Crystal, Symmetry, Method, Remark, Result
Nb(100) deposited on MgSiAs2(001), -, ML-r2SCAN+rVV10 with HSE06 band edges, this method failed a lab check, electron barrier 0.8 eV
Ir2Pd7Br6, "Fm-3m, #225", ML-HSEsol, -, formation energy -0.2 eV per atom